crystal & symmetry & theory & result \\
\hline
BiAsS$_{3}$ & No. 187 & ML-r2SCAN and r2SCAN+rVV10 & optical permittivity ε$_{opt}$ 13 \\
Tl$_{3}$GeTe$_{3}$ & No. 2 & ML-r2SCAN and r2SCAN+rVV10 & optical permittivity ε$_{opt}$ 12 \\
Li$_{8}$Ta$_{2}$O$_{9}$ & No. 2 & ML-DFT-HSE06 & optical permittivity ε$_{opt}$ 3.3 \\
Ti$_{23}$RuO$_{48}$ & No. 8 & ML-DFT-HSE06 & optical permittivity ε$_{opt}$ 5.3 \\
Tl$_{4}$Mo$_{2}$Se$_{3}$O$_{9}$ & No. 150 & ML-DFT-r2SCAN & ε$_{elec}$ from r2SCAN 4.7 \\
AgAsS$_{2}$ & No. 161 & ML-DFT-HSE06 & optical permittivity ε$_{opt}$ 7.2 \\
CaRh$_{2}$O$_{4}$ & No. 227 & ML-r2SCAN+U and HSE06 & optical permittivity ε$_{opt}$ 5.2 \\
AgPaO$_{3}$ & No. 47 & ML-DFT-HSE06 & optical permittivity ε$_{opt}$ 4.7 \\